ML estimates for possibly hypothetical materials (not calculations)

| formula | method | remark | energy of formation from the elements [eV/atom] |
|---|---|---|---|
| amorphous Si32Ge24Te44 | ML-r2SCAN+rVV10 | a learned potential made the glass | 0.09 |
| amorphous Hf83Mg10La7 oxide | ML-r2SCAN+rVV10 | a learned potential made the glass | -3.69 |
| amorphous Cr21Sb34Te26Se19 | ML-r2SCAN+rVV10 | a learned potential made the glass | -0.17 |
| amorphous Ge27Se53S20 | ML-r2SCAN+rVV10 | a learned potential made the glass | -0.17 |
| non-crystalline Si0.88Mg0.08Al0.04O1.9 | ML-r2SCAN+rVV10 | a learned potential made the glass | -2.97 |
| non-crystalline silicon-carbon-hydrogen (12 at.% Si, 75 at.% C and 13 at.% H, 1.864 g/cc) | ML-r2SCAN+rVV10 | a learned potential made the glass | 0.44 |
| non-crystalline Mg0.79Si0.21O1.21 | ML-r2SCAN+rVV10 | a learned potential made the glass | -2.96 |
| amorphous Zr66Al34 oxynitride with 39% N | ML-r2SCAN+rVV10 | a learned potential made the glass | -2.69 |
| amorphous Fe78La22 oxide | ML-r2SCAN+rVV10 | a learned potential made the glass | -2.50 |
| non-crystalline Si-C-B (45 at.% C and 6 at.% B, balance Si, 2.400 g/cc) | ML-r2SCAN+rVV10 | a learned potential made the glass | 0.30 |
| amorphous Si64B31Al5 oxynitride with 20% N | ML-r2SCAN+rVV10 | a learned potential made the glass | -2.41 |
| non-crystalline Zr0.52Ta0.35Ge0.13O2.17 | ML-r2SCAN+rVV10 | a learned potential made the glass | -3.18 |
| non-crystalline In0.16Si0.17Te0.26Se0.41 | ML-r2SCAN+rVV10 | a learned potential made the glass | -0.31 |
| non-crystalline Si0.4K0.3Ti0.17Al0.13O1.48 | ML-r2SCAN+rVV10 | a learned potential made the glass | -2.96 |
| non-crystalline silicon lanthanum oxynitride (La/(Si+La) = 0.14, N/(N+O) = 0.88) | ML-r2SCAN+rVV10 | a learned potential made the glass | -1.40 |
| amorphous Ta49Ga40Zn11 oxide | ML-r2SCAN+rVV10 | a learned potential made the glass | -2.56 |
| non-crystalline (SiO2)0.964(Ga2O3)0.036 | ML-r2SCAN+rVV10 | a learned potential made the glass | -2.91 |
| non-crystalline Ta0.43Zr0.31Hf0.14Ba0.12O2.1 | ML-r2SCAN+rVV10 | a learned potential made the glass | -3.38 |
| non-crystalline Si0.56B0.36Ca0.08O1.74 | ML-r2SCAN+rVV10 | a learned potential made the glass | -2.86 |
| non-crystalline Sn0.53Ga0.34Ge0.13O1.83 | ML-r2SCAN+rVV10 | a learned potential made the glass | -1.81 |
| non-crystalline Ga0.46Sn0.28Zn0.26O1.51 | ML-r2SCAN+rVV10 | a learned potential made the glass | -1.83 |
| non-crystalline Ge0.07As0.07Sb0.08S0.78 | ML-r2SCAN+rVV10 | a learned potential made the glass | -0.06 |
| non-crystalline Zr0.63Te0.21Sc0.16O1.92 | ML-r2SCAN+rVV10 | a learned potential made the glass | -3.11 |
| non-crystalline Nb0.3C0.49H0.21 (2.046 g/cc) | ML-r2SCAN+rVV10 | a learned potential made the glass | 0.05 |
| non-crystalline B0.84Ba0.16O1.42 | ML-r2SCAN+rVV10 | a learned potential made the glass | -2.71 |
| amorphous Ta83Al10B7 oxynitride with 22% N | ML-r2SCAN+rVV10 | a learned potential made the glass | -2.60 |
| non-crystalline Hf0.95Sr0.05O1.95 | ML-r2SCAN+rVV10 | a learned potential made the glass | -3.72 |
| a-Co0.64Pt0.18P0.18 | ML-r2SCAN meta-GGA | a learned potential made the glass | -0.13 |
| amorphous Zr65Sn24Ge6In5 oxide | ML-r2SCAN+rVV10 | a learned potential made the glass | -3.00 |
| amorphous Ti39Hf39Si22 oxide | ML-r2SCAN+rVV10 | a learned potential made the glass | -3.37 |
| non-crystalline Si0.27Sb0.47S0.26 | ML-r2SCAN+rVV10 | a learned potential made the glass | -0.07 |
| non-crystalline Sb0.26Te0.74 | ML-r2SCAN+rVV10 | a learned potential made the glass | 0.04 |